Within ML-DFT-r2SCAN, Ce₃Sc₄Fe₂Sn₃O₁₈ (space group Cc) is found to have a predicted energy band gap of 0.24 eV.
Within ML-r2SCAN+rVV10 with HSE06 band edges, Sr(111)/SiO₂(0001) (quartz structure) is found to have a Φ_Bn of 0.81 eV.
The (11-26) surface of Fe2Bi3 (space group R-3c) was studied in ML-RPBE, where its DFT (RPBE) adsorption energy for N* equals 0.88 eV.
Within ML-r2SCAN with HSE06 band edges, the N(O) defect in Sr₆Pd₅O₁₅ (space group C2) (remark: further charges may be stable) is found to have a donor level (0/+) above E_v of 0.27 eV.
VPS₃ (2L) was studied in ML-r2SCAN+rVV10 (remark: this method failed a lab check), where its ideal work of separation equals 0.264 J m⁻².
BaZnAl₂O₅ (space group P4/mmm) was studied in ML-r2SCAN+U and HSE06, where its ion-clamped dielectric constant equals 3.19.
Within ML-DFT-r2SCAN, SiO₂/HfO₂ (amorphous, oxide dipole layer with Po/Pm = 75/25) (remark: a learned potential made the glass; this method failed a lab check; the HfO2 is largely crystalline) is found to have a threshold voltage shift of -0.795 V.
Within ML-r2SCAN+rVV10 with HSE06 band edges, a cubic CdSe(110)/SnTe(100) junction is found to have a VBM of CdSe relative to SnTe of -1.59 eV.
the Ge/HgMgS (Hg fraction 0.0625) interface grown on Si₀.₇₅Ge₀.₂₅(001) was studied in ML-HSE06+SOC (remark: this method failed a lab check), where its CBM of Hg₀.₀₆₂₅Mg₀.₉₃₇₅S relative to Ge equals 0.06 eV.
Within an ML model of a dielectric-dependent hybrid+SOC, the β-Ga₂O₃/β-(Al₀.₇₅Ga₀.₂₅)₂O₃ interface grown on β-Ga₂O₃(2̄01) (remark: this method failed a lab check) is found to have a CBM of β-Al₁.₅Ga₀.₅O₃ relative to β-Ga₂O₃ of 1.21 eV.
Within ML-DFT-r2SCAN, glassy Fe₆₃Y₂₂B₁₅ (remark: a learned potential made the glass) is found to have a mass per unit volume of 6.17 g/cm^3.
Within ML-r2SCAN and HSE06, Gd2Se3O12 (space group P-421m) is found to have an ion-clamped dielectric constant of 2.70.
a ZrOs/InP(001) stack was studied in ML-r2SCAN with HSE06 band edges (remark: this method failed a lab check), where its Φ_Bn equals 0.25 eV.
A (100)-oriented surface of TiAsN₂F (space group Pm3̄m) was studied in ML-DFT-PBEsol, where its surface energy γ equals 0.31 J m⁻².
The Li(Mg) defect in Mg₃Sb₂ (space group P3̄m1) was studied in ML-DFT-HSE06 (remark: further charges may be stable), where its acceptor level (-/0) above E_v equals 0.00 eV.
Within ML-r2SCAN+rVV10 with HSE06 band edges, LaBO₃(100) covered by Pd₅B₂(100) (remark: this method failed a lab check) is found to have a Φ_Bn of 3.11 eV.
Within ML-DD-RSH-CAM, the Al(Mg) defect in ordered MgBr₀.₅Cl₁.₅ (space group R3̄m) (remark: further charges may be stable) is found to have a donor level (0/+) above E_v of 6.19 eV.
Sn in dilute solid solution in C (space group P6₃/mmc) was studied in ML-r2SCAN+rVV10, where its enthalpy of solution from the pure element equals 7.28 eV.
NiBiF₁₀ (space group P1̄) was studied in ML-DFT-HSE06, where its ion-clamped dielectric constant equals 2.76.
Within an ML model of a dielectric-dependent hybrid+SOC, Y0.5Bi0.5InO3/PbTiO3 on BaZrO3(001) (remark: this method failed a lab check) is found to have a CBM of PbTiO₃ relative to Y₀.₅Bi₀.₅InO₃ of -1.41 eV.
Within ML-DFT-HSE06, AgCu₂O₃ (space group P3̄m1) is found to have a predicted energy band gap of 0.03 eV.
Pt(001) on LiGaO2(100) (β-NaFeO2 structure) was studied in ML-r2SCAN+rVV10 with HSE06 band edges, where its Φ_Bn equals 2.23 eV.
The (10-14) surface of Lu3Pd4 (space group R-3) was studied in ML-DFT-r2SCAN, where its work function φ equals 3.57 eV.
The (103) surface of Sc4Se3S3 (space group P21/m) was studied in ML-RPBE, where its DFT (RPBE) adsorption energy for H* equals 0.67 eV.